Estimated by a model fitted to DFT

formula  theory  remark  work of separation [J/m²]
marcasite-type CuSe<sub>2</sub>(010)/trigonal AlPO<sub>4</sub>(10-10)  ML-r²SCAN+rVV10  this method failed a lab check: work of separation  0.39
fcc Pd(110)/GaSe(0001) (P6<sub>3</sub>/mmc)  ML-r²SCAN+rVV10  this method failed a lab check: work of separation  1.13
P-3m1 CaMg2Bi2(10-11) on Fm-3m K2Se(110)  ML-r²SCAN+rVV10  -  0.63
cubic TiC(100)/rhombohedral B<sub>6</sub>P(10-11)  ML-r²SCAN+rVV10  this method failed a lab check: work of separation  2.37
rhombohedral AlF<sub>3</sub>(0001)/cubic Na<sub>2</sub>S(111)  ML-r²SCAN+rVV10  -  0.48
orthorhombic Cu<sub>3</sub>Sn(001)/cubic YB<sub>6</sub>(110)  ML-r²SCAN+rVV10  -  1.83
P63mc AlN(10-10) on R-3c GaF3(01-12)  ML-r²SCAN+rVV10  -  1.63
cubic Mo<sub>3</sub>Si(100)/cubic BaO(100)  ML-r²SCAN+rVV10  this method failed a lab check: work of separation  1.6